1. amorphous SiO2/HfO2 with an oxide layer of 75% Sc and 25% Ti: ML-r2SCAN (remark: a learned potential made the glass; this method failed a lab check; the HfO2 is largely crystalline) threshold shift -0.08 V
2. amorphous SiO2/HfO2 with an oxide layer of 50% Hg and 50% Mo: ML-r2SCAN (remark: a learned potential made the glass; this method failed a lab check; the HfO2 is largely crystalline) threshold shift -0.66 V
3. amorphous SiO$_2$/HfO$_2$ interface modified by an oxide layer of 75 at.% Pa and 25 at.% Nb on a cation basis: ML-r2SCAN (remark: a learned potential made the glass; this method failed a lab check; the HfO2 is largely crystalline) threshold shift -0.20 V
4. amorphous SiO$_2$/HfO$_2$ interface modified by an oxide layer of 75 at.% Eu and 25 at.% Pb on a cation basis: ML-r2SCAN (remark: a learned potential made the glass; this method failed a lab check; the HfO2 is largely crystalline) threshold shift -0.57 V
5. amorphous SiO2/HfO2 with an oxide layer of 50% Sr and 50% W: ML-r2SCAN (remark: a learned potential made the glass; this method failed a lab check; the HfO2 is largely crystalline) threshold shift -0.66 V
6. amorphous SiO2/HfO2 with an oxide layer of 50% Ac and 50% Ti: ML-r2SCAN (remark: a learned potential made the glass; this method failed a lab check; the HfO2 is largely crystalline) threshold shift -0.38 V
7. amorphous SiO$_2$/HfO$_2$ interface modified by an oxide layer of 75 at.% Zr and 25 at.% U on a cation basis: ML-r2SCAN (remark: a learned potential made the glass; this method failed a lab check; the HfO2 is largely crystalline) threshold shift -0.14 V
8. amorphous SiO$_2$/HfO$_2$ interface modified by an oxide layer of 50 at.% Ba and 50 at.% P on a cation basis: ML-r2SCAN (remark: a learned potential made the glass; this method failed a lab check; the HfO2 is largely crystalline) threshold shift -0.85 V
9. amorphous SiO$_2$/HfO$_2$ interface modified by an oxide layer of 50 at.% Ac and 50 at.% Ta on a cation basis: ML-r2SCAN (remark: a learned potential made the glass; this method failed a lab check; the HfO2 is largely crystalline) threshold shift -0.38 V
10. amorphous SiO$_2$/HfO$_2$ stack with a layer of cesium oxide: ML-r2SCAN (remark: a learned potential made the glass; this method failed a lab check; the HfO2 is largely crystalline) threshold shift -2.19 V
11. amorphous SiO$_2$/HfO$_2$ interface modified by an oxide layer of 75 at.% La and 25 at.% Sc on a cation basis: ML-r2SCAN (remark: a learned potential made the glass; this method failed a lab check; the HfO2 is largely crystalline) threshold shift -0.54 V
12. amorphous SiO$_2$/HfO$_2$ interface modified by an oxide layer of 75 at.% W and 25 at.% Dy on a cation basis: ML-r2SCAN (remark: a learned potential made the glass; this method failed a lab check; the HfO2 is largely crystalline) threshold shift -0.20 V
13. amorphous SiO2/HfO2 with an oxide layer of 50% Eu and 50% Te: ML-r2SCAN (remark: a learned potential made the glass; this method failed a lab check; the HfO2 is largely crystalline) threshold shift -0.59 V
14. amorphous SiO$_2$/HfO$_2$ interface modified by an oxide layer of 75 at.% Gd and 25 at.% Tl on a cation basis: ML-r2SCAN (remark: a learned potential made the glass; this method failed a lab check; the HfO2 is largely crystalline) threshold shift -0.64 V
15. amorphous SiO$_2$/HfO$_2$ interface modified by an oxide layer of 50 at.% Ba and 50 at.% Sr on a cation basis: ML-r2SCAN (remark: a learned potential made the glass; this method failed a lab check; the HfO2 is largely crystalline) threshold shift -1.29 V
16. amorphous SiO$_2$/HfO$_2$ interface modified by an oxide layer of 75 at.% Be and 25 at.% Pr on a cation basis: ML-r2SCAN (remark: a learned potential made the glass; this method failed a lab check; the HfO2 is largely crystalline) threshold shift -0.15 V
17. amorphous SiO$_2$/HfO$_2$ interface modified by an oxide layer of 75 at.% Nd and 25 at.% Ge on a cation basis: ML-r2SCAN (remark: a learned potential made the glass; this method failed a lab check; the HfO2 is largely crystalline) threshold shift -0.46 V
18. amorphous SiO$_2$/HfO$_2$ with a dipole layer of Mo oxide (3.6×10¹⁴ cations/cm²): ML-r2SCAN (remark: a learned potential made the glass; this method failed a lab check; the HfO2 is largely crystalline) threshold shift -0.25 V
19. amorphous SiO2/HfO2 with an oxide layer of 50% Lu and 50% C, at 3.6×10¹⁴ cations/cm²: ML-r2SCAN (remark: a learned potential made the glass; this method failed a lab check; the HfO2 is largely crystalline) threshold shift -0.31 V
20. amorphous SiO$_2$/HfO$_2$ interface modified by an oxide layer of 50 at.% Ra and 50 at.% Po on a cation basis: ML-r2SCAN (remark: a learned potential made the glass; this method failed a lab check; the HfO2 is largely crystalline) threshold shift -1.31 V
21. amorphous SiO$_2$/HfO$_2$ interface modified by an oxide layer of 75 at.% Lu and 25 at.% Hg on a cation basis: ML-r2SCAN (remark: a learned potential made the glass; this method failed a lab check; the HfO2 is largely crystalline) threshold shift -0.54 V
22. amorphous SiO$_2$/HfO$_2$ interface modified by an oxide layer of 75 at.% Ba and 25 at.% Gd on a cation basis: ML-r2SCAN (remark: a learned potential made the glass; this method failed a lab check; the HfO2 is largely crystalline) threshold shift -1.16 V
23. amorphous SiO2/HfO2 with an oxide layer of 75% Sm and 25% Gd: ML-r2SCAN (remark: a learned potential made the glass; this method failed a lab check; the HfO2 is largely crystalline) threshold shift -0.49 V
24. amorphous SiO$_2$/HfO$_2$ interface modified by an oxide layer of 75 at.% Ho and 25 at.% Ta on a cation basis: ML-r2SCAN (remark: a learned potential made the glass; this method failed a lab check; the HfO2 is largely crystalline) threshold shift -0.23 V